ML-r2SCAN predicts that HfZr2Pd9 (space group P6mm) has a plasma energy of 2.48 eV.
ML-r²SCAN+rVV10 gives the Li2S(110)/Ba2PdF6(100) interface (remark: this method failed a lab check) a work of separation of 1.03 J/m^2.
ML-r²SCAN with hybrid band edges gives the single-layer MoS2/amorphous Si0.6Sr0.4O1.6 interface (remark: a learned potential made the glass; this method failed a lab check) a conduction band offset ΔE_c (positive if lower in MoS2) of 3.33 eV.
ML-HSE06 gives monoclinic YAg2Te3 (space group No. 12) an estimated energy band gap of 0.00 eV.
ML-HSE06, on the structure from r²SCAN+rVV10 gives triclinic SmAlCO (space group No. 2) a high-frequency dielectric constant (HSE06) of 6.89.
ML-r²SCAN with HSE06 band edges predicts that the point defect W_Sr in monoclinic Ba2SrWO6 (space group No. 12) (growth conditions giving the lowest defect formation energy) (remark: further charges may be stable) has a defect formation enthalpy with the Fermi energy at midgap of -2.70 eV.
ML-r²SCAN+rVV10 predicts that amorphous Sc0.51Ge0.49O1.745 (remark: a learned potential made the glass) has a density of 4.15 g cm⁻³.
ML-r2SCAN gives trigonal YbMn2Bi2SbO11 (space group No. 150) a compression modulus of 153 GPa.
ML-r²SCAN+rVV10 gives amorphous Ta0.6La0.26Si0.14O2.17 (remark: a learned potential made the glass) a formation energy per atom (E_form) of -3.23 eV/atom.
ML-r2SCAN predicts that Ni2ZnGe (space group P4/mmm) has a formation energy per atom of -0.18 eV/atom.
ML-r2SCAN gives ZrTiSnC (space group P-3m1) a compression modulus of 139 GPa.
ML-r²SCAN with HSE06 band edges gives the point defect Al_Sr in tetragonal SrCuTeF (space group No. 129) (remark: further charges may be stable) a (0/1-) acceptor level above the valence band of 1.24 eV.
ML-r2SCAN gives amorphous Ge0.52Y0.48O1.76 (remark: a learned potential made the glass) a static dielectric constant ε_0 of 13.1.
ML-DD-RSH-CAM gives the point defect V_Tl in monoclinic TlBi2In3S9 (space group No. 11) (remark: further charges may be stable) a (0/1-) acceptor level above the valence band of 0.80 eV.
ML-DD-RSH-CAM predicts that the point defect F_O in tetragonal AgZn2GaO4 (space group No. 121) (remark: further charges may be stable) has a (1+/0) donor level above the valence band of 2.56 eV.
ML-r²SCAN+rVV10 with HSE06 band edges predicts that Pm-3m BaZrO3(100) on P-4m2 InGaAs2(001) [zincblende (100)] has a valence band offset ΔE_v (positive if lower in InGaAs2) of -2.45 eV.